| Crystal | Symmetry | Case | Method | Work function [eV] |
|---|---|---|---|---|
| Mo₂Nb₃Si₃ | P4/m | (101) facet | ML-DFT-r2SCAN | 4.18 |
| PdSnCu₇La₅ | P-6 | (10-10) facet | ML-DFT-r2SCAN | 2.71 |
| ZnGa2Cu4AgAu8 | Cm | (22-1) surface | ML-DFT-r2SCAN | 4.79 |
| PtGe₂ | P2₁/c | (001) facet | ML-DFT-r2SCAN | 4.64 |
| TaPd9Ga2 | P4/mmm | (110) surface | ML-DFT-r2SCAN | 4.43 |
| TbSc2Si2 | P4/nmm | (201) surface | ML-DFT-r2SCAN | 3.60 |
| Ti₅Li₂N₃ | R-3m | (0001) facet | ML-DFT-PBEsol | 3.52 |
| AgPt₉Mn₂ | P4/mmm | (001) facet | ML-DFT-PBEsol | 4.86 |
| Pt₃Th | R-3m | (10-11) facet | ML-DFT-r2SCAN | 4.18 |
| Cr₂Pd₂Ba | P2₁/m | (013) facet | ML-r2SCAN+rVV10 | 3.17 |
| LaRh₃ | Pm-3m | (110) facet | ML-DFT-r2SCAN | 3.49 |
| Ni₈V₂Si | C2/m | (31-1) facet | ML-DFT-r2SCAN | 4.91 |